These calculated values have been blurred a little, so none is exact

{"formula": "wurtzite GaN", "sg": "P63mc", "case": "Ca_Ga substitutional defect immediately neighbouring a single Ga vacancy", "xc": "approximate HSE06", "remark": "Ca_Ga–v_Ga(-4) may not be converged; Ca_Ga–v_Ga can rearrange into a lower defect", "Fermi-level-dependent binding energy at the conduction band's bottom [eV]": -1.02}